# Predictions of a model fitted to DFT (not first-principles results)

C12H9Cl2CuN3S (No. 9) by ML-r²SCAN+rVV10 -> electron effective mass 15.7 m_e
NpZn3As3 (No. 148) by ML-DFT-r2SCAN -> electron effective mass 0.43 m_e
HfZrTe2H2Br2 (No. 1) by ML-DFT-r2SCAN -> electron effective mass 0.97 m_e
TlCu2I2Cl (No. 63) by ML-r²SCAN+rVV10 -> electron effective mass 0.49 m_e
O12F10CuClN6 (P-1) by ML-r²SCAN+rVV10 -> electron effective mass 22.8 m_e
ordered Mg0.75Zn0.25Se (No. 215) by ML-r²SCAN, without spin-orbit coupling, over all directions -> electron effective mass 0.207 m_e
Tb3O4F (No. 198) by ML-DFT-r2SCAN -> electron effective mass 0.57 m_e
SrAgSn3SbSe8 (No. 5) by ML-r²SCAN+rVV10 -> electron effective mass 0.50 m_e